| crystal | space group | system | method | remark | E(+/0) - E$_{VBM}$ [eV] |
|---|---|---|---|---|---|
| Zn$_{4}$V$_{2}$O$_{9}$ | P2$_{1}$, No. 4 | O vacancy (Vac$_{O}$) | ML-DD-RSH-CAM | further charges may be stable | 4.6 |